Ca3IrZn3 in No. 215 by ML-DFT (r2SCAN) -> DOS at EF with SOC 0.53 per eV per atom